Estimates, from a fitted model

For each compound: ML-estimated bulk modulus B [gigapascals]; ML-estimated linear thermal expansion coefficient [10⁻⁶/K]; ML-estimated Debye temperature θ_D [K]; ML-estimated melting temperature T_m [K]
LaNi0.95Mn0.05Sn2 80, 14, 255, 1472
Bi0.5Ga0.5OI (P3m1) 34.8, 16, 171, 957
CoNiAl 171, 13, 448, 1443
TmInSe4 45.5, 13, 199, 1242
PrSbRu 102, 11, 251, 1846
NdFeAsO0.93F0.07 96, 13, 318, 1786
Nb2PbC 165, 9, 297, 2027
Pr2Al7Se2 71, 13, 329, 1490
RuZr4Rh (P4/mcc) 128, 9, 221, 1581
NdFeAsO0.97F0.03 95, 13, 319, 1801
RbCr4SbO14 26.4, 18, 271, 809
KCrSi2O6 105, 10, 608, 1801
Mn0.12Fe2.88N1.1 168, 15, 432, 1328
LaMn0.2Ga0.8O3 (Pnma) 167, 10, 456, 1895
RbTbO2 86, 13, 350, 2107
Zn9Te5Pb6O30 109, 11, 327, 1325
Ca1.01Sn0.21Hf0.8Fe0.01Si0.98O5 131, 7.0, 496, 2002
BaZrAlC 63, 9, 292, 1570
Sb3Ru 103, 9, 269, 1266
Na2Ba(CO3)2 44.7, 24, 335, 1058
Ca4As2Te 45.3, 16, 284, 1829
Hf0.9108Zr0.0092Se 128, 9, 313, 2255
Na(NiAs3)4 93, 13, 312, 1044
Pr0.05Ho0.95Tl 59, 18, 149, 1480
Co(BrO3)3 24.8, 30, 251, 536
ScMg2Bi2 43.8, 15, 219, 1226
Cs2Zr5 21.6, 17, 141, 1168
La0.008Y0.992As0.99P0.01O4 142, 5.4, 488, 1898
Si4C 130, 3.2, 754, 1656
ScHTe3Hg3S2 33.0, 12, 140, 876
RbP3 12.9, 30, 187, 789
Nd(HF)(BF4)2F 26.4, 20, 280, 483